# Predictions of a model fitted to DFT for possibly hypothetical materials (not simulated directly)

Within ML-r2SCAN, HgAg₂BaF₆ [Cmmm] is found to have an effective mass (holes) of 3.3 m_0.
Within ML-r2SCAN, the (131) surface plane of WScB [Cmcm] is found to have a work function of 3.66 eV.
Within ML-DD-RSH-CAM with spin-orbit coupling, TaO₂F [Imma] is found to have an estimated band gap of 5.78 eV.
the La₂SnI₂ bilayer was studied in ML-r²SCAN+rVV10 (remark: this method failed a lab check), where its ideal work of separation equals 0.203 J m-2.
Au₂In₆LuHo₃ [Cmcm] was studied in ML-r2SCAN (remark: 4f levels left out), where its estimated band gap equals 0.00 eV.
Bi₂B₃SbO₉ [Fmm2] was studied in ML-r2SCAN, where its effective mass (holes) equals 1.52 m_0.
Ti₂ZrSr₃O₉ [P-3m1] was studied in ML-r2SCAN, where its optical dielectric constant equals 5.11.
Within ML-r²SCAN+U, FrPdGaF6 [Imma] is found to have an estimated band gap of 1.73 eV.
Hf₂N₂S [P-3m1] was studied in ML-HSEsol, where its static relative permittivity equals 20.5.
bilayer Sb2Se2Te was studied in ML-r²SCAN+rVV10 (remark: this method failed a lab check), where its ideal work of separation equals 0.310 J m-2.
Within ML-r²SCAN+rVV10, a neutral O vacancy in Rb3ScV2O8 [P-3m1] (O-rich) is found to have a defect formation energy of 5.41 eV.
Within ML-r²SCAN+rVV10, a cerium(111) coating on Al-ended Ti₂AlN(0001) (remark: this method failed a lab check) is found to have a work of separation W_sep of 2.69 J m-2.
Within ML-r²SCAN+rVV10 with HSE06 band edges, the I4/mmm bismuth oxytelluride (103)/I4₁/amd lutetium phosphate (110) heterojunction is found to have a VBO (Bi₂O₂Te − LuPO₄) of 3.82 eV.
Within ML-r²SCAN+rVV10, the hafnium disulfide monolayer/aluminum(111) interface is found to have a work of adhesion W_adh for rigid separation of 0.51 J m-2.
a sodium(110) coating on beryllium oxide (10−10) was studied in ML-r²SCAN+rVV10 with HSE06 band edges, where its Schottky barrier height for electrons equals 3.78 eV.
The Rb–W antisite pair in Rb₂WO₄ [I4₁/a] (charge: 0) was studied in ML-r2SCAN, where its site-exchange energy for two neighboring atoms equals 6.43 eV.
amorphous Al₀.₆₃P₀.₃₇O₁.₈₇ was studied in ML-r²SCAN with HSE06's shift (remark: a learned potential made the glass; this method failed a lab check), where its estimated Tauc band gap equals 6.69 eV.
Within ML-r2SCAN, Li4Ge [P213] is found to have an electron effective mass m* of 0.52 m_0.
Within ML-r²SCAN+U, Pu₃KRb₄O₁₂ [P-1] is found to have an estimated band gap of 1.20 eV.
an aluminum(111) coating on boron oxide (01−11) was studied in ML-r²SCAN+rVV10 with HSE06 band edges, where its Schottky barrier height for electrons equals 2.75 eV.
Fe4OF7 [Imm2] was studied in ML-HSE06, where its optical dielectric constant equals 2.73.
The (010) surface plane of Bi₄Cr₃NbSc₃Te [Cmcm] was studied in ML-r²SCAN+rVV10, where its specific surface energy equals 0.59 J m-2.
the P2/c zinc tungstate (010)/Pmna PdP₂O₆(010) heterojunction, fit 2 was studied in ML-r²SCAN+rVV10 with HSE06 band edges, where its VBO (ZnWO₄ − PdP₂O₆) equals 0.78 eV.
Within ML-r2SCAN, Mg4Ti3InP2Rh4 [Pc] is found to have a plasma frequency ωp of 2.26 eV.
Within ML-r²SCAN+rVV10 with HSE06 band edges, I4/mcm ditantalum boride (001)/Fd-3m zinc aluminate (100) (remark: this method failed a lab check) is found to have a Schottky barrier height for electrons of 2.01 eV.
Within ML-r²SCAN+rVV10 with HSE06 band edges, a substitutional P impurity at the As site (PAs) in CdAs₂ [I4₁22] (in the growth that favours it most) (remark: further charges may be stable) is found to have a midgap formation energy of 0.08 eV.
Au₄MnZr [I4/m] was studied in ML-r2SCAN, where its plasma frequency ωp equals 3.72 eV.
KSrCaYTe4 [R3m] was studied in ML-r²SCAN+rVV10, where its mean κ_lat at room temperature with no phonon–isotope scattering (r2SCAN phonon BTE) equals 3.22 W/mK.
The (213) surface plane of CuGa₃ZnGeS₈ [I-4] (from the bulk band edges) was studied in ML-HSE06, where its valence band maximum below the vacuum level equals 6.66 eV.
Rh3Zn2Si [Cmmm] was studied in ML-r2SCAN, where its bulk modulus equals 216 GPa.
FeSn on Ge(111) was studied in ML-r2SCAN, where its specific interfacial energy equals 1.21 J m-2.
CsF [Pbcm] was studied in ML-r²SCAN and r²SCAN+rVV10, where its optical dielectric constant equals 2.42.